# Predictions of a model fitted to DFT for possibly hypothetical materials

Cs₂PbCe₂Se₆ (C2/m, #12)
functional: ML-r2SCAN + spin-orbit coupling
r2SCAN+SOC band gap: 0.8 eV

Eu2GaCl7 (P21)
functional: ML-r2SCAN + spin-orbit coupling
r2SCAN+SOC band gap: 0.8 eV